Learned estimates of DFT results for real and hypothetical materials.

Nb5Co3Ni2Au5 (P3m1) / ML-r²SCAN / interband contribution to ε_2 at 1 eV: 44.0
K3ThCl7 (Cm) / ML-r2SCAN+rVV10 shifted to the HSE06 gap / long-wavelength birefringence: 0.0100
LaCo9Sn2 (P4/mmm) / ML-r²SCAN / visible light transmission (VLT) through a 10 nm film: 22.6 %
La2Y2GeBiRh (Cmcm) / ML-r²SCAN / estimated band gap in the presence of spin-orbit coupling: 0.00 eV
Pm-3n Mo3Ga(111) on C2/m TiO(001) / ML-r2SCAN+rVV10 / contact potential difference Φ(Mo3Ga) − Φ(TiO): 1.21 eV
Y2TiPd3Al4 (P-4m2) / ML-r²SCAN / interband contribution to ε_2 at 0.5 eV: 80
Ca2LuGaTe5 (Cmc21) / ML-r2SCAN+rVV10 / effective electron mass in the c direction: 0.36 m_e
KNaTiO3 (Cmcm) / ML-r²SCAN / energy separation ΔE to the next valence band: 0.026 eV
TiAl(101) on a rock salt-structured ZrC(110) substrate / ML-r2SCAN+rVV10 (remark: this method failed a lab check) / W_ad (capped at 2γ_metal): 3.98 J/m2
MgBeSeS (P-1), at 300 K / ML-r2SCAN+rVV10 / c-axis lattice thermal conductivity: 13.5 W/(m K)
Pt5Sb (P-62m) / ML-r²SCAN / optical dielectric constant (imaginary part, 633 nm): 26.2
C14H18Cl2N2Ni (P-1) / ML-r2SCAN+rVV10 / estimated dE_g/d ln V: 0.60 eV